Machine-learning estimates, not calculations

Compound; Symmetry; System; Method; Result
hexagonal GaN; -; Ni_Ga-V_Ga complex; ML-HSE06; binding energy of the -1 complex 0.34 eV
θ-Al2O3; -; Ba on Al's site next to Hf on Al's site; surrogate HSE06; binding energy with pair and constituents neutral 4.79 eV
quartz (SiO2); P3221; gallium in place of one oxygen atom next to a N_O substitution; ML-predicted HSE06; binding energy (positive if they attract) (Ga_O(-1) + N_O(-1) → Ga_O–N_O(-2)) -0.62 eV
bulk 2H-WS2; -; Hf atom occupying a W site next to Zn in place of one W atom; ML-HSE06; binding energy with pair and constituents neutral 0.63 eV
sinoite (Si2N2O); -; interstitial Fe as a nearest neighbour of substitutional Al on the Si site; surrogate HSE06; binding energy (positive if they attract) (Al_Si(0) + Fe_i(+1) → Al_Si–Fe_i(+1)) 1.78 eV
zinc-blende BAs; -; Si_B-O_i pair; ML-predicted HSE06; binding energy in the neutral charge state 0.09 eV
zinc-blende AlAs; -; C occupying one As site in the first coordination shell of F substituting for As; surrogate HSE06; binding energy (positive if they attract) (between neutral defects) 1.5 eV
α-quartz GeO2; P3121; first-neighbour pair formed by interstitial Be and a single Zn atom replacing Ge; surrogate HSE06; fixed-charge binding energy for Zn_Ge(0) + Be_i(+2) → Zn_Ge–Be_i(+2) 1.14 eV